Parameter used for AlGa₂N₃ — ML-estimated high-frequency permittivity: 4.6

The room-temperature ML-estimated electronic dielectric constant in SmSeF (P4/nmm, #129) is 6.5.

Correction: the ML-estimated high-frequency permittivity of Na₆O₅I₂N₂ (P2₁/c, #14) is 2.7.